## 3C-Ag(100)/tetragonal MgF2(100), lattice match 2
ML-r²SCAN+rVV10 results
remark: this method failed a lab check
work of separation W_sep: 0.35 J m-2